Surrogate-model predictions

Crystal	Theory	Remark	Work of separation [J/m²]
Fm-3m NbC(100) on I4/m Ti4O5(101)	surrogate r²SCAN+rVV10	-	3.23
trigonal Zr5Te6 (10-10)/cubic Th (111)	surrogate r²SCAN+rVV10	-	1.68
P63/mmc WB2(0001) on Pm-3m PrB6(111)	surrogate r²SCAN+rVV10	-	3.93
cubic SrPd2 (111)/hexagonal Pd2Si (11-21)	surrogate r²SCAN+rVV10	-	2.38
orthorhombic LaRh (001)/orthorhombic SnWO4 (010)	surrogate r²SCAN+rVV10	this method failed a lab check: work of separation	1.5
Cu3Au (111)/rutile-type ZnF2 (110) stack	surrogate r²SCAN+rVV10	this method failed a lab check: a work of adhesion's change between two substrates	0.68
hexagonal Zr (0001)/hexagonal Hf2S (10-10)	surrogate r²SCAN+rVV10	-	3.16
hexagonal NdGa2 (0001)/cubic Cu3Au (100)	surrogate r²SCAN+rVV10	-	2.79
P63/mmc AlTi4N3(0001) on Cmcm Ta3N5(001)	surrogate r²SCAN+rVV10	this method failed a lab check: work of separation	4.83
orthorhombic ZrGe (110)/cubic TiW (110) [bcc (110)]	surrogate r²SCAN+rVV10	-	3.35
hexagonal AlB2 (0001)/hexagonal Ti (10-10)	surrogate r²SCAN+rVV10	-	5.94
Fm-3m ThSe(100) on Fm-3m Co2MnSn(111)	surrogate r²SCAN+rVV10	-	3.01